Approximate values: calculated results with some random noise added.

If approximate HSE is used for a complex of a substitutional silicon atom and a substitutional aluminum atom in diamond (carbon), the resulting E$_{b}$ for $\mathrm{Al_{C}}^{-}$ + $\mathrm{Si_{C}}^{0}$ → ($\mathrm{Al_{C}}$-$\mathrm{Si_{C}}$)$^{-}$ (positive means attraction) is about -3.32 eV.
Approximate HSE puts the E$_{b}$ for $\mathrm{V_{Ga}}^{+}$ + $\mathrm{F_{i}}^{-}$ → ($\mathrm{V_{Ga}}$-$\mathrm{F_{i}}$)$^{0}$ (positive means attraction) for a complex of a fluorine interstitial defect and a gallium vacancy in GaN (gallium mononitride) (remark: v_Ga–F_i(0) can rearrange into a lower defect; v_Ga–F_i can rearrange into a lower defect; F_i can rearrange into a lower defect) at 2.61 eV.
The E$_{b}$ for Fermi level at the valence band maximum (positive means attraction) obtained with approximate HSE for a complex of a molybdenum substitutional on tungsten and a chlorine substitutional on selenium in 2H-tungsten(IV) selenide is about 0.0 eV.
Approximate HSE puts the E$_{b}$ for Fermi level at the conduction band minimum (positive means attraction) for N on O's site next to interstitial H in α-Al2O3 (R-3c) at about -0.46 eV.
Question: For a complex of an oxygen vacancy and an arsenic substitutional on germanium in tetragonal germanium(IV) oxide, what is the E$_{b}$ for $\mathrm{As_{Ge}}^{-}$ + $\mathrm{V_{O}}^{0}$ → ($\mathrm{As_{Ge}}$-$\mathrm{V_{O}}$)$^{-}$ (positive means attraction) in approximate HSE? Answer: about 1.2 eV.
This section concerns a complex of a titanium substitutional on hafnium and a scandium substitutional on hafnium in polar orthorhombic hafnium(IV) oxide (Pca2$_{1}$, orthorhombic), whose E$_{b}$ for $\mathrm{Sc_{Hf}}^{-}$ + $\mathrm{Ti_{Hf}}^{2-}$ → ($\mathrm{Sc_{Hf}}$-$\mathrm{Ti_{Hf}}$)$^{3-}$ (positive means attraction) in approximate HSE is about -0.47 eV.
Q: What is the approximate PBE0 E$_{b}$ for $\mathrm{N_{O}}^{-}$ + $\mathrm{V_{O}}^{2-}$ → ($\mathrm{N_{O}}$-$\mathrm{V_{O}}$)$^{3-}$ (positive means attraction) for a complex of an oxygen vacancy and a nitrogen substitutional on oxygen in hafnon (hafnium(IV) silicate)? A: -0.56 eV.
Question: For a complex of an yttrium substitutional on hafnium and a carbon substitutional on oxygen in ferroelectric orthorhombic hafnium(IV) oxide, what is the E$_{b}$ for $\mathrm{C_{O}}^{0}$ + $\mathrm{Y_{Hf}}^{-}$ → ($\mathrm{C_{O}}$-$\mathrm{Y_{Hf}}$)$^{-}$ (positive means attraction) in approximate HSE? Answer: 0.42 eV.
With exchange and correlation described by approximate HSE, the E$_{b}$ for $\mathrm{V_{N}}^{+}$ + $\mathrm{V_{Si}}^{0}$ → ($\mathrm{V_{N}}$-$\mathrm{V_{Si}}$)$^{+}$ (positive means attraction) for a complex of a silicon vacancy and a nitrogen vacancy in sinoite (disilicon dinitride oxide) (remark: v_N–v_Si can rearrange into a lower defect; v_N can rearrange into a lower defect; v_Si can rearrange into a lower defect) is about 2.5 eV.
Note that the approximate HSE E$_{b}$ for Fermi level in the middle of the gap (positive means attraction) for a complex of a phosphorus substitutional on germanium and a phosphorus substitutional on germanium in quartz-type germanium(IV) oxide is -0.8 eV.
Our approximate r²SCAN estimate of the E$_{b}$ for $\mathrm{Li_{Zn}}^{-}$ + $\mathrm{H_{i}}^{+}$ → ($\mathrm{Li_{Zn}}$-$\mathrm{H_{i}}$)$^{0}$ (positive means attraction) for a complex of a hydrogen interstitial defect and a lithium substitutional on zinc in ZnSe (zinc monoselenide) is about 0.4 eV.
Note that the approximate HSE E$_{b}$ for $\mathrm{Ti_{Hf}}^{2-}$ + $\mathrm{V_{O}}^{0}$ → ($\mathrm{Ti_{Hf}}$-$\mathrm{V_{O}}$)$^{2-}$ (positive means attraction) for a complex of an oxygen vacancy and a titanium substitutional on hafnium in hafnon (hafnium(IV) silicate) is about 1.0 eV.
The approximate HSE value of the E$_{b}$ for $\mathrm{Al_{Ge}}^{-}$ + $\mathrm{Bi_{Ge}}^{+}$ → ($\mathrm{Al_{Ge}}$-$\mathrm{Bi_{Ge}}$)$^{0}$ (positive means attraction) for a complex of a substitutional bismuth atom and a substitutional aluminum atom in Ge (germanium) is 0.32 eV.
For a complex of an iron interstitial defect and a substitutional indium atom in Si (elemental silicon), the E$_{b}$ for $\mathrm{In_{Si}}^{-}$ + $\mathrm{Fe_{i}}^{+}$ → ($\mathrm{In_{Si}}$-$\mathrm{Fe_{i}}$)$^{0}$ (positive means attraction) at the approximate HSE level of theory is about 0.88 eV.
